Surrogate-model predictions (not calculations)

crystalline Ti3TaC4 on amorphous HfO2 with 2 O/nm² between them was studied in ML-r2SCAN (remark: a learned potential made the glass; this method failed a lab check), where its effective work function equals 5.35 eV.